| Formula | Symmetry | Theory | Cohesion energy [eV per atom] |
|---|---|---|---|
| NaRb3Ti2O6 | C2/m | ML-r²SCAN | 5.06 |
| LaAlCdRhW | P1 | ML-r²SCAN | 4.80 |
| Ca2NiPtN | P4/mmm | ML-r²SCAN | 4.60 |
| HfZrO2S2 | P2_1 | ML-r2SCAN+rVV10 | 6.98 |
| Ho3Se2S2 | C2/m | ML-r²SCAN | 5.65 |
| K2AgCu | Cmcm | ML-r2SCAN+rVV10 | 2.16 |
| Cs2Pd2UTe4 | C2/m | ML-r2SCAN+rVV10 | 3.91 |
| MnAl2Te3Se | Pmm2 | ML-r2SCAN+rVV10 | 3.64 |